A fitted model's guesses (not first-principles results):

C$_{4}$H$_{8}$N$_{2}$O$_{2}$(001) surface [Pbca]
functional: ML-r2SCAN+U
ionization energy: 6.0 eV

Tl$_{2}$MgSnSe$_{4}$(110) surface [I$\bar{4}$2m]
functional: ML-DFT-r2SCAN
ionization energy: 4.9 eV

ordered Mg$_{0.75}$Zn$_{0.25}$Se(010) surface [Pmn2$_{1}$]
functional: ML-r2SCAN+rVV10
ionization energy: 6.5 eV

Mg$_{2}$TiO$_{4}$ (magnesium orthotitanate) [Pbam], (111) surface plane
functional: ML-DFT-r2SCAN
ionization energy: 6.1 eV

Mg$_{4}$Zr$_{3}$O$_{10}$(100) surface [Pbca]
functional: ML-DFT-r2SCAN
ionization energy: 6.4 eV

Na$_{2}$Si$_{7}$N$_{10}$(001) surface [P2$_{1}$/m]
functional: ML-DFT-r2SCAN
ionization energy: 4.5 eV

BiGa7Si8O28 [P1], (100) surface
functional: ML-DFT-r2SCAN
ionization energy: 7.7 eV

BaZn$_{2}$Cu$_{6}$Sn$_{3}$S$_{12}$(01$\bar{2}$) surface [P$\bar{1}$]
functional: ML-DFT-r2SCAN
ionization energy: 4.9 eV

K2UAlO6 [Pmc21], (010) surface
functional: ML-r2SCAN+rVV10
ionization energy: 5.1 eV

Sr3In3N5 [C2/c], (100) surface
functional: ML-DFT-r2SCAN
ionization energy: 3.2 eV

MnCd5Cu2Se2S6 [Pmm2], (110) surface
functional: ML-r2SCAN+rVV10
ionization energy: 5.6 eV

RbGa$_{2}$P$_{5}$O$_{16}$(010) surface [Pc]
functional: ML-DFT-r2SCAN
ionization energy: 7.8 eV

BiRh$_{3}$O$_{6}$(0001) surface [P$\bar{3}$1c]
functional: ML-r2SCAN+rVV10
ionization energy: 3.5 eV

AcAsO4 [C2/c], (10-1) surface
functional: ML-r2SCAN+rVV10
ionization energy: 7.1 eV

Na$_{2}$Hg(SO$_{3}$)$_{2}$(11$\bar{2}$) surface [C2/m]
functional: ML-DFT-r2SCAN
ionization energy: 6.2 eV

RbTlCO3 [C2/m], (001) surface
functional: ML-DFT-r2SCAN
ionization energy: 4.7 eV